Predictions of a model fitted to DFT for known or invented materials (not calculations).

[ML-hybrid DFT (HSE06)] LaMnClF₆ in C2, No. 5: normal-incidence reflectance below the band gap = 0.059
[ML-hybrid DFT (HSE06)] SnMnF₆ in Pa3̄, No. 205: normal-incidence reflectance below the band gap = 0.035
[ML-hybrid DFT (HSE06)] ordered Zr₀.₇₅Ti₀.₂₅O₂ in Ia3̄, No. 206: normal-incidence reflectance below the band gap = 0.15
[ML-r²SCAN and r²SCAN+rVV10] LuGa₈Te₃Ir₇Se₂₁ in P1̄, No. 2: normal-incidence reflectance below the band gap = 0.27